Surrogate-model predictions

With ML-hybrid DFT (HSE06), we obtain for Ag on Si's site next to B on Si's site in diamond cubic Si [Fd-3m] a complex binding energy (positive = bound) for Ag_Si⁰ + B_Si⁻ -> (Ag_Si–B_Si)⁻ of 0.27 eV.